Estimates, from a fitted model

Columns: ML-estimated band gap [eV]; ML-estimated melting point [kelvin]
Li<sub>0.26</sub>Zn<sub>0.74</sub>Ge<sub>1.2</sub>Ga<sub>0.8</sub>N<sub>3</sub> = 3.18 1691
Cmcm CsZnLuSe<sub>3</sub> = 2.58 1512
Cd<sub>3</sub>Ge<sub>0.04</sub>Si<sub>0.96</sub>O<sub>5</sub> = 3.43 1681
Ba2SmIn0.99Ga0.01Se5 = 2.24 1479
K<sub>5</sub>LiNi<sub>2</sub>Se<sub>5</sub> = 1.27 1009
In<sub>0.4</sub>Ga<sub>0.7</sub>As<sub>0.6</sub>P<sub>0.3</sub> = 1.24 1145
K2InAgBr6 = 2.59 723
Cs<sub>3</sub>Na<sub>2</sub>SnAs<sub>3</sub> = 0.76 932
Zn<sub>2</sub>SiSnP<sub>4</sub> = 1.93 1379
AlAs<sub>0.22</sub>P<sub>0.78</sub> = 2.25 2227
N<sub>0.96</sub>O<sub>0.04</sub> = 6.44 92.0
TiH8N2I6 = 1.49 504
K<sub>2</sub>Mg<sub>3</sub>Te<sub>4</sub> = 3.08 1203
Ru3Co2O8 = 0.63 1481
Ba<sub>3</sub>FFeSe<sub>4</sub> = 1.17 1442
Cs<sub>4</sub>BiTe<sub>7</sub>As<sub>3</sub> = 0.41 822
Sr<sub>0.5</sub>Ca<sub>0.5</sub>HfO<sub>3</sub> = 6.00 2756
C<sub>8</sub>H<sub>2</sub>Cl<sub>4</sub>Li<sub>2</sub>O<sub>6</sub>Pb = 3.40 621
AgO<sub>2</sub> = 1.22 875
C2/c I<sub>3</sub>LiHg<sub>2</sub>O<sub>6</sub> = 2.86 763
Nd2S4O11 = 5.07 895
P<sub>0.3</sub>Pb<sub>0.7</sub>Te = 0.48 903
Sr<sub>2</sub>Mg<sub>3</sub>H<sub>10</sub> = 3.71 1022
Ba<sub>3</sub>BiS<sub>4</sub>F = 1.98 1540